A fitted model's guesses for materials that may not exist (not calculations):

When Ni incorporated on the Mg sublattice in tetragonal AgMgAsO$_4$ (space group I$\bar{4}$) is calculated with ML-hybrid DFT (HSE06) (remark: further charges may be stable), the (-/0) defect level above the top of the valence band is 3.2 eV. We ran ML-DD-RSH-CAM on Si on As's site in ZnAlAsSe (space group R3m) (remark: further charges may be stable) and found that its (-/0) defect level above the top of the valence band is 0.6 eV.